Learned estimates of DFT results for known or invented materials:

## PbN2Br2 in C2/m, nitrogen-site carbon
ML-HSE06 results
remark: further charges may be stable
transition level above valence band (0/-1): 2.1 eV

## AgSbO2 in R-3m, interstitial oxygen
ML-HSE06 results
remark: further charges may be stable
transition level above valence band (0/-1): 0.6 eV

## minrecordite CaZn(CO3)2, oxygen-site chlorine
ML-r2SCAN with HSE06 band edges results
remark: further charges may be stable
transition level above valence band (0/-1): 4.1 eV

## lutetium tantalate in I4_1/a, lutetium-site zirconium
ML-HSE06 results
remark: further charges may be stable
transition level above valence band (0/-1): 5.7 eV

## cubic diamond (carbon), hydrogen interstitial
ML-HSE06 results
remark: further charges may be stable
transition level above valence band (0/-1): 3.5 eV

## Be2SnSiAs4 in I-4, tin-site chromium
ML-HSE06 results
remark: further charges may be stable
transition level above valence band (0/-1): 0.5 eV

## silver indium aluminum telluride Ag2InAlTe4 in I-4, indium-site magnesium
ML-HSE06 results
remark: further charges may be stable
transition level above valence band (0/-1): 0.0 eV

## NaBrIn2O4 in P-6m2, Br vacancy
ML-HSE06 results
remark: further charges may be stable
transition level above valence band (0/-1): 2.0 eV

## sodium gallate in R-3m, oxygen-site carbon
ML-r2SCAN with HSE06 band edges results
remark: further charges may be stable
transition level above valence band (0/-1): 3.3 eV

## Rb2Zn3FeGeP8 in C222, P vacancy
ML-HSE06 results
remark: further charges may be stable
transition level above valence band (0/-1): 1.0 eV

## Sr2TeF2 in I4/mmm, fluorine-site oxygen
ML-r2SCAN with HSE06 band edges results
remark: further charges may be stable
transition level above valence band (0/-1): 0.2 eV

## intermetallic Ti2Ni2AuBi in I-42d, bismuth-site tin
ML-HSE06 results
remark: further charges may be stable
transition level above valence band (0/-1): 0.0 eV